Estimates from a network trained on simulations for materials that may not exist (not simulated directly).

Ni3InNb2 (P4/mmm), Ni migration by the interstitial mechanism, path: the easiest; ML-r²SCAN on a learned potential's paths; activation barrier for hopping: 0.4 eV
Rh6IrAg (P4/mmm); ML-r²SCAN; E_form: 0.1 eV/atom
ordered Rb₁.₅Cs₀.₅BeF₄ (Fm3̄m); ML-HSE06; estimated band gap E_g: 8.8 eV
V₃Ni₆Ga (P2₁/m), (122̄) surface; ML-r²SCAN; E_vac − E_F: 4.8 eV
cubic CdS(110)/tetragonal Si₃Ge(110) [diamond structure (100)] interface, coincidence cell 2; ML-r²SCAN+rVV10 with HSE06 band edges; hole barrier from the film into the substrate: -1.5 eV
BaNi in contact with a-ZrO₂, interfacial oxygen 7 nm⁻²; ML-r²SCAN (remark: a learned potential made the glass; this method failed a lab check); metal gate effective work function: 3.6 eV
Na₃LiCuSO₆ (P2₁); ML-r²SCAN; hole effective mass: 18 mₑ
amorphous Ta35Si35Al19Ti11 oxide; ML-r²SCAN (remark: a learned potential made the glass); E_form: -3.0 eV/atom
β-AlGaO₃–β-(In₀.₁₂₅Ga₀.₈₇₅)₂O₃ heterointerface, pseudomorphic on β-Al₁.₅Ga₀.₅O₃(2̄01); an ML model of a dielectric-dependent hybrid with spin–orbit coupling (remark: this method failed a lab check); electron barrier from the first layer into the second layer: -1.1 eV
orthorhombic AlGaN₂(100) [wurtzite (11-20)]/orthorhombic Ag₅SbS₄(010) interface; ML-r²SCAN+rVV10 with HSE06 band edges; hole barrier from the film into the substrate: -1.4 eV
RhTe₂–ML MoSSe (Se side down) interface; ML-r²SCAN+rVV10 with HSE06 band edges (remark: this method failed a lab check); n-type Schottky barrier height: 1.2 eV
Sn₂Nb₂O₇ (P2/c), Snᵢ center, growth conditions giving the lowest defect formation energy; ML-r²SCAN+rVV10 with HSE06 band edges (remark: further charges may be stable); midgap formation energy: 1.6 eV
TiRe₇ (P4/mmm); ML-r²SCAN; room-temperature resistivity: 15 uOhm cm
Mg3N2 (Pbcn); ML-r²SCAN (remark: without LO-TO splitting); highest-frequency Γ mode without LO–TO splitting: 648 1/cm
Li₂CuTiO₄ (C2/m), (201̄) surface; ML-r²SCAN+U; ionisation energy: 5.2 eV
amorphous As₁₉Sb₁₃Te₆Se₆₂; ML-r²SCAN+D3 (remark: a learned potential made the glass); E_form: 0.0 eV/atom